These calculated values have been blurred a little, so none is exact.

Q: What is the approximate HSE06 metastable ε(0/-1) − E_v for Ge on La's site in hexagonal La2O3 (P-3m1)? A: 2.79 eV.
Q: What is the approximate HSE06 three-dimensional migration energy for interstitial P diffusion in rhombohedral Al2O3 (R-3c, no. 167, corundum, -1 charge state)? A: about 1.05 eV.
System: Zr on Si's site next to a vacancy of O in α-quartz SiO2 (P3221) (remark: Zr_Si–v_O(+2) may not be converged); functional: approximate HSE06; E_c − ε(+2/0): about 4.62 eV.
Question: For the fcc Pd (111)/cubic CoSi2 (111) interface, what is the work of separation in approximate r2SCAN+rVV10? Answer: about 3.8 J/m2.
The approximate HSE06+SOC value of the VBM of the first layer relative to the second layer for a ZnS1−xSex (x = 0.75)/Zn0.375Mg0.625S0.1875Se0.8125 heterostructure on a (001) MgS substrate is about 0.5 eV.
Based on approximate r2SCAN, the max. E_TS over solute jumps for migration of the S(O)–V(O) pair in tetragonal SnO (P4/nmm, no. 129, tetragonal, neutral) (remark: The lowest form's or the saddle's largest moves, in the smaller cell and then in HSE06, add up to over 0.8 Å, so HSE06's value is less sure) is estimated at about 1.04 eV.
Note that the approximate HSE06 ε(+1/0) − E_v for the H-Ga pair (H(i)–Ga(Hf)) in monoclinic HfZrO4 (Pc, no. 7, an ordered alloy) is 0.5 eV.
